# Estimates from a network trained on simulations for possibly hypothetical materials (not calculations)

Nb2TaMo in F-43m / ML-DFT (r2SCAN) / ωp: 8.3 eV
Y3Ni7Rh2 in #166 / ML-DFT (r2SCAN) / ωp: 2.7 eV
Mn3IrGe in P213 / ML-DFT (r2SCAN) / ωp: 1.9 eV
Y5IrIn4 in P4/mmm / ML-DFT (r2SCAN) / ωp: 3.6 eV
La2Pt4Ga3As in #115 / ML-DFT (r2SCAN) / ωp: 3.9 eV
Pd3Al2 in #62 / ML-DFT (r2SCAN) / ωp: 4.6 eV
YbMg2N2 in #164 / ML-r²SCAN, from the Fermi surface / average unscreened plasma frequency: 1.5 eV
CoReZn2 in #123 / ML-DFT (r2SCAN) / ωp: 4.5 eV
MgZr2Zn3 in #123 / ML-DFT (r2SCAN) / ωp: 3.5 eV
Ba2Pd4PtY3 in #115 / ML-DFT (r2SCAN) / ωp: 3.2 eV
Mg2Ni2V in #15 / ML-DFT (r2SCAN) / ωp: 2.6 eV
Sc3TiP4 in #65 / ML-DFT (r2SCAN) / ωp: 3.9 eV
InCuPRh3 in #123 / ML-DFT (r2SCAN) / ωp: 4.3 eV
RhPtSb in #216 / ML-DFT (r2SCAN) / ωp: 5.4 eV
Zn6Cd3Ni6Sb7 in #129 / ML-DFT (r2SCAN) / ωp: 4.1 eV
HfPd6In5 in #71 / ML-DFT (r2SCAN) / ωp: 4.4 eV
Th5Ni in #12 / ML-DFT (r2SCAN) / ωp: 4.1 eV
Ca5MgTi4 in #123 / ML-DFT (r2SCAN) / ωp: 2.2 eV
HfSc4Ga4Mo4Pt3 in #1 / ML-DFT (r2SCAN) / ωp: 1.8 eV
Y5Sc3 in #99 / ML-DFT (r2SCAN) / ωp: 2.1 eV
ScLi3Al2 in #194 / ML-r²SCAN, from the Fermi surface / average unscreened plasma frequency: 3.8 eV
Cu2Pt2Mg in #15 / ML-DFT (r2SCAN) / ωp: 5.1 eV
Lu2CoAu8 in #123 / ML-r²SCAN, from the Fermi surface / average unscreened plasma frequency: 3.8 eV
V3BN in P-3m1 / ML-DFT (r2SCAN) / ωp: 3.8 eV
HfScAl3Ga3S2 in #166 / ML-DFT (r2SCAN) / ωp: 4.3 eV
InIr2Zn6 in #12 / ML-DFT (r2SCAN) / ωp: 5.0 eV
BaMgPt2Ga2 in P-3m1 / ML-DFT (r2SCAN) / ωp: 5.2 eV
Y2Tm2Ag3Ge5 in #189 / ML-DFT (r2SCAN) / ωp: 2.9 eV
Ti3Ta2Co2 in #12 / ML-DFT (r2SCAN) / ωp: 2.9 eV
Zn5In4Ga9Ir2Rh4 in P-6 / ML-DFT (r2SCAN) / ωp: 3.7 eV
Ca4NiSn8 in Pnc2 / ML-DFT (r2SCAN) / ωp: 4.1 eV
Hf7ScSi14Rh32O2 in #111 / ML-DFT (r2SCAN) / ωp: 2.3 eV